# A fitted model's guesses for known or invented materials (not simulated directly)

| formula | symmetry | case | theory | result |
|---|---|---|---|---|
| Co1 Cu6 Pd2 Pt2 | P63mc | - | ML-r²SCAN | smallest principal plasma frequency 3.6 eV |
| Al4 Ba3 Er2 N8 | R-3m | T/K = 300 | ML-r²SCAN | coherences' conductivity κC as a percentage of total lattice thermal conductivity 7 |
| Ca4 Ge1 Mo3 Ni2 Sc2 | Pmc21 | - | ML-r²SCAN | optical absorption per unit volume of a small spherical particle in water between 700 and 1350 nm 4.9 μm²/μm³ |
| Zr2Sc9Ti9FeGe14 | P4/mmm | - | ML-r²SCAN | elastic tensor component C33 215 GPa |